Estimated by a model fitted to DFT

Crystal, Functional, Remark, Result
B1 LaBi (100) on a tetragonal NiF₂ (100) substrate, ML-predicted r2SCAN+rVV10, this method failed a lab check: work of separation, interface separation energy 0.92 J/m²
tetragonal Zr₃Te (101) on a hexagonal InN (11-20) substrate, ML-predicted r2SCAN+rVV10, this method failed a lab check: work of separation, interface separation energy 2.75 J/m²
Fm-3m Ir(100) on C2/m TaTe2(20-1), ML-predicted r2SCAN+rVV10, -, interface separation energy 1.84 J/m²
Sr(111) on MoN(10−11) (δ-MoN structure), ML-predicted r2SCAN+rVV10, "this method has passed no lab check, and failed one on pairs that react", work of interfacial separation per unit area 2.27 J/m²
hexagonal Ta₄AlC₃ (0001) on a monoclinic Co₂Al₉ (101) substrate, ML-predicted r2SCAN+rVV10, -, interface separation energy 4.29 J/m²
hexagonal Mg (0001) on a tetragonal MnPd (110) substrate, ML-predicted r2SCAN+rVV10, -, interface separation energy 2.55 J/m²
tetragonal TiAl (110) on a tetragonal BaHfN₂ (001) substrate, ML-predicted r2SCAN+rVV10, this method failed a lab check: work of separation, interface separation energy 1.53 J/m²
3C-Ag (100) on a monoclinic Pb₂O₃ (10-1) substrate, ML-predicted r2SCAN+rVV10, this method failed a lab check: work of separation, interface separation energy 1.36 J/m²
Fd-3m YNi2(100) on P42/mmc PtS(112), ML-predicted r2SCAN+rVV10, this method failed a lab check: work of separation, interface separation energy 4.12 J/m²
body-centered cubic Ta (100) on a cubic Fe₄N (110) substrate, ML-predicted r2SCAN+rVV10, -, interface separation energy 4.13 J/m²
Pm-3m ZrIr3(110) on Pmc21 AlGaN2(100) [wurtzite (11-20)], ML-predicted r2SCAN+rVV10, this method failed a lab check: work of separation, interface separation energy 2.76 J/m²
B2 ThTe (111) on a ζ-Fe2N-type W₂C (010) substrate, ML-predicted r2SCAN+rVV10, -, interface separation energy 3.77 J/m²
CoAl (110) deposited on Ti₅Si₃ (10−10), ML-predicted r2SCAN+rVV10, "this method has passed no lab check, and failed one on pairs that react", work of interfacial separation per unit area 4.09 J/m²
cubic LaRh₂ (100) on a cubic LaPt₂ (110) substrate, ML-predicted r2SCAN+rVV10, -, interface separation energy 2.93 J/m²
rhombohedral MoB₂ (01-12) on an orthorhombic PdGe (011) substrate, ML-predicted r2SCAN+rVV10, -, interface separation energy 2.52 J/m²
ε-Cu₁₅Si₄ (110) on a face-centered cubic Pt (111) substrate, ML-predicted r2SCAN+rVV10, -, interface separation energy 3.82 J/m²
C49 ZrSi₂ (021) on an orthorhombic TlAgTe (100) substrate, ML-predicted r2SCAN+rVV10, this method failed a lab check: work of separation, interface separation energy 0.93 J/m²
CsCl-type VTc (111) on a hexagonal Na₃P (0001) substrate, ML-predicted r2SCAN+rVV10, this method failed a lab check: work of separation, interface separation energy 1.4 J/m²
tetragonal WB (001) on a hexagonal C (0001) substrate, ML-predicted r2SCAN+rVV10, -, interface separation energy 0.49 J/m²
P63/mcm Ta5N6(0001) on P63/mmc Hf3Al3C5(0001), ML-predicted r2SCAN+rVV10, -, interface separation energy 2.63 J/m²
γ-Ni (110) on an orthorhombic ScAlO₃ (100) substrate, ML-predicted r2SCAN+rVV10, this method failed a lab check: work of separation, interface separation energy 2.03 J/m²
tetragonal V₈N (100) on an orthorhombic CuSe₂ (010) substrate, ML-predicted r2SCAN+rVV10, -, interface separation energy 4.58 J/m²
hexagonal K₃Bi (0001) on a trigonal Ac₂O₃ (0001) substrate, ML-predicted r2SCAN+rVV10, -, interface separation energy 0.31 J/m²
P-421c Pd4S(001) on Fm-3m BaTe(100), ML-predicted r2SCAN+rVV10, this method failed a lab check: work of separation, interface separation energy 1.76 J/m²
tetragonal CuGaS₂ (101) on a mullite-type Bi₂Al₄O₉ (010) substrate, ML-predicted r2SCAN+rVV10, -, interface separation energy 0.36 J/m²
cubic YB₁₂ (110) on a D03 LaMg₃ (110) substrate, ML-predicted r2SCAN+rVV10, -, interface separation energy 3.94 J/m²
Rh(001) on WO3(010) (monoclinic tungsten trioxide structure), ML-predicted r2SCAN+rVV10, this method failed a lab check: a work of adhesion's change between two substrates, work of interfacial separation per unit area 0.94 J/m²
tetragonal Ba₂TiSi₂O₈ (110) on an orthorhombic ZnSiN₂ (100) substrate, ML-predicted r2SCAN+rVV10, -, interface separation energy 1.58 J/m²
Ce (111) deposited on MgB₂ (10−11), ML-predicted r2SCAN+rVV10, "this method has passed no lab check, and failed one on pairs that react", work of interfacial separation per unit area 2.86 J/m²
cubic PtAl (110) on a monoclinic MgWO₄ (010) substrate, ML-predicted r2SCAN+rVV10, this method failed a lab check: work of separation, interface separation energy 1.23 J/m²
hexagonal Re (0001) on a cubic NaBr (100) substrate, ML-predicted r2SCAN+rVV10, this method failed a lab check: work of separation, interface separation energy 0.48 J/m²
orthorhombic Pt₂Ge₃ (100) on a hexagonal GaS (0001) substrate, ML-predicted r2SCAN+rVV10, this method failed a lab check: work of separation, interface separation energy 0.7 J/m²